# Estimates from a network trained on simulations for real and hypothetical materials (not first-principles results)

crystal, symmetry, system, functional, remark, result
Sr3NbN3, Cmcm, -, ML-DFT (r2SCAN), without LO-TO splitting, highest phonon wavenumber at q = 0 (without LO–TO splitting) 755 cm-1
Cs4AlRuO6, R-3, -, ML-r2SCAN+U, -, ΔH_f -1.9 eV/atom
ZnAs2, P43212, -, ML-DFT (r2SCAN), -, m_e* 0.5 m_0
amorphous Al38Sb29Mg22Zr11 oxynitride with 50% N, -, -, ML-r2SCAN with HSE06's shift, a learned potential made the glass; this method failed a lab check, estimated Tauc optical gap 3.1 eV
LaAuSb, P-1, -, ML-DFT (r2SCAN), -, incompressibility 72 GPa
Li3WCu3P4, P-43m, -, "ML-r2SCAN, without spin-orbit coupling, over all directions", -, m_e* 1.0 m_0
BaSi2S5, Fd-3m, -, ML-DFT (r2SCAN), -, ε_∞ (r2SCAN) 4.3
Cs3Tl2Cl3F2, I4/mmm, -, ML-r2SCAN+rVV10, -, effective mass of a hole (m*_h) 1.3 m_0
"NaYS2(10-11) (R-3m)/ZnS(0001)A (P63mc) [4H polytype], lattice match 2", -, -, ML-r2SCAN+rVV10, this method failed a lab check, work of separation per unit area 0.8 J m-2
Ge2Sb2S5, P3, -, ML-DFT (r2SCAN), -, ε_∞ (r2SCAN) 8
Ti6C5Sb, P63/mmc, "neutral carbon vacancy (V_C), carbon chemical potential at its upper limit", ML-DFT-PBEsol, -, formation enthalpy 1.6 eV
In0.25Ga0.75As0.3125Sb0.6875/AlSb on GaSb(001), -, -, ML-HSE06 + spin-orbit coupling, this method failed a lab check, VBO (In0.25Ga0.75As0.3125Sb0.6875 − AlSb) 0.3 eV
MnSnSi2O6, C2/c, -, ML-r2SCAN+U, -, m_e* 1.3 m_0
Ge0.9375Sn0.0625/AlAs0.3125P0.4375Sb0.25 on Si(001), -, -, ML-HSE06 + spin-orbit coupling, this method failed a lab check, CBO (AlAs0.3125P0.4375Sb0.25 − Ge0.9375Sn0.0625) -0.3 eV
melt-quenched amorphous 71.9ZrO2-24SrO-4.2Al2O3 (mol%), -, -, ML-r2SCAN with HSE06's shift, a learned potential made the glass; this method failed a lab check, estimated Tauc optical gap 5.3 eV
melt-quenched amorphous 65SiO2-35TiO2 (mol%), -, -, ML-r2SCAN+rVV10, a learned potential made the glass, elastic modulus 65 GPa